Output of a DFT surrogate for materials that may not exist (not simulated directly)

According to ML-r2SCAN+U and HSE06, Sr$_{2}$Ca$_{4}$Ni$_{2}$PbF$_{18}$ [C2] has an ionic permittivity of 9.2.